# A fitted model's guesses for materials that may not exist (not first-principles results)

Compound; Space group; System; Method; Remark; Result
ordered InAs0.75P0.25; P-43m, no. 215; (As_In + In_As) defect complex, charge: 0; ML-DFT (r2SCAN); -; site-exchange energy for two neighboring atoms 3.00 eV
Ca2Ru4W3S6O11; P4/n, no. 85; -; ML-r2SCAN+rVV10; -; predicted Eg 0.09 eV
perovskite yttrium orthoscandate; -; Y diffusion via vacancies, ion charge: 3, path: the easiest; ML-HSE06 on a learned potential's paths; -; Em 3.28 eV
Zn8Cu2BPd6; P2/m; -; ML-DFT (r2SCAN); -; modulus of rigidity 42.4 GPa
NaCu5As2S8; P1, no. 1; -; ML-DFT (r2SCAN); -; average lattice thermal conductivity κL at room temperature without isotope scattering (Boltzmann transport equation, r2SCAN) 1.37 W/(m K)
InGaP2(100) [zincblende (110)] with a ZnPtF6(01-12) overlayer, lattice match 3; -; -; ML-r2SCAN+rVV10 with HSE06 band edges; -; VBM of ZnPtF6 relative to InGaP2 -3.00 eV
melt-quenched amorphous Al-doped SnO2 (13 cation % Al); -; -; ML-r2SCAN+rVV10; a learned potential made the glass; Young's modulus E 134 GPa
Cd2Zn5FeSnS9; P1, no. 1; -; ML-hybrid DFT (HSE06); -; clamped-ion dielectric permittivity ε(∞) 5.78
ZrTeO5; C2/c; -; ML-hybrid DFT (HSE06); -; predicted Eg 3.79 eV
V6Mo11Pd; P2/c; -; ML-DFT (r2SCAN); -; plasma energy ħω_p 4.10 eV
Ti2CoNi (212); P4/mmm, no. 123; -; ML-DFT (r2SCAN); -; surface formation energy 2.26 J/m^2
Fe7RuO12; P1; -; ML-r2SCAN+U; -; predicted Eg 0.49 eV
La3Mg2Nb6Cu2Bi3O28; P1, no. 1; -; ML-hybrid DFT (HSE06); -; clamped-ion dielectric permittivity ε(∞) 4.81
melt-quenched amorphous tantalum-hafnium-nitrogen (49 at.% Ta, 46 at.% Hf and 5 at.% N); -; -; ML-DFT (r2SCAN); a learned potential made the glass; formation energy 0.01 eV per atom
amorphous Si22Se42Te36; -; -; ML-r2SCAN+rVV10; a learned potential made the glass; material density 4.21 g/cm³
LaPt2; Fd-3m, no. 227; -; ML-DFT (r2SCAN); -; compression modulus 153 GPa
ZrZn3Ir5Au6F6 (0001); P3m1, no. 156; -; ML-DFT (r2SCAN); -; surface formation energy 0.15 J/m^2
crystalline YTcN2/amorphous Al2O3 stack, interfacial oxygen 4.5 nm⁻²; -; -; ML-DFT (r2SCAN); "a learned potential made the glass; this method failed a lab check"; metal gate effective work function 4.80 eV
Ti(0001) in contact with Sr-terminated orthorhombic perovskite-type SrSnO3(010); -; -; ML-r2SCAN+rVV10 with HSE06 band edges; -; φBn -0.18 eV
YWN3; P2_1/m, no. 11; Si_Y; ML-hybrid DFT (HSE06); further charges may be stable; trap level Et − Ev (+1/0) 2.29 eV
Y6ZrSn; P4/mmm, no. 123; -; ML-DFT (r2SCAN); -; modulus of rigidity 28.6 GPa
Sc15W16MoN48; P1; (100) surface; ML-DFT (r2SCAN); -; IP 4.24 eV
C13H10Cl2N2AgS; P-1; -; ML-r2SCAN+rVV10; -; effective mass of holes 6.7 m_e
CoAl(110) in contact with cubic perovskite-type KTaO3(110); -; -; ML-r2SCAN+rVV10 with HSE06 band edges; -; φBn -0.30 eV
C24H18Cu2P2Tc4O3; C2, no. 5; Vac_H; ML-r2SCAN+rVV10 with HSE06 band edges; further charges may be stable; acceptor ionization energy (0/-1) 1.99 eV
AsSb3Te6; Cm, no. 8; (As_Sb + Sb_As) defect complex, charge: 0; ML-r2SCAN+rVV10; -; site-exchange energy for two neighboring atoms -0.06 eV
film of YGa2 on AlN(10-10); -; -; ML-DFT (r2SCAN); -; interface energy 1.73 J/m^2
ordered In0.5Al0.5Sb; I-42d, no. 122; (Al_In + In_Al) defect complex, charge: 0; ML-r2SCAN+rVV10; -; site-exchange energy for two neighboring atoms 0.07 eV
melt-quenched amorphous La/Ta-doped SiO2 (7 cation % La and 3 cation % Ta); -; -; ML-DFT (r2SCAN); a learned potential made the glass; predicted energy gap including band tails 4.67 eV
Sr5NiNb36O96; Pm; -; ML-DFT (r2SCAN); -; clamped-ion dielectric permittivity ε(∞) 4.89
In0.0625Al0.9375N/GaN on GaN(10−10); -; -; ML-HSE06 + spin-orbit coupling; this method failed a lab check; CBM of GaN relative to In0.0625Al0.9375N -0.81 eV
ZnSiAg2Mo9S30; I-42m, no. 121; Si_Zn; ML-r2SCAN with HSE06 band edges; further charges may be stable; acceptor ionization energy (0/-1) 1.67 eV